Output of a DFT surrogate for known or invented materials (not calculations)

crystal; space group; system; method; E_vac − E_VBM [eV]
LiBeP; F-43m; (100) surface, from the bulk band edges; ML-r²SCAN+rVV10; 4.13